## Zr<sub>2</sub>Si/β-Ga<sub>2</sub>O<sub>3</sub>(001) Schottky contact
ML-DFT-r2SCAN results
interface energy: -2.62 J/m2

## VCoSi/InGaAs<sub>2</sub>(001) Schottky contact
ML-DFT-r2SCAN results
interface energy: 1.70 J/m2

## Ca<sub>5</sub>Si<sub>3</sub>/GaP(001) Schottky contact
ML-DFT-r2SCAN results
interface energy: -0.53 J/m2

## IrSi/GaSb(110) Schottky contact
ML-DFT-r2SCAN results
interface energy: 1.01 J/m2